compound & symmetry & case & functional & remark & result \\
\hline
CrNb3S6 & P6322, no. 182 & Cr–Nb antisite pair, charge: 0 & ML-r2SCAN meta-GGA & - & energy cost of swapping two nearby atoms 2.12 eV \\
β-In0.5Ga1.5O3/β-Al0.5In0.5GaO3 on β-Al0.5In0.25Ga1.25O3(−201) & - & - & an ML model of a dielectric-dependent hybrid+SOC & this method failed a lab check & VBO (β-In0.5Ga1.5O3 relative to β-Al0.5In0.5GaO3) -0.08 eV \\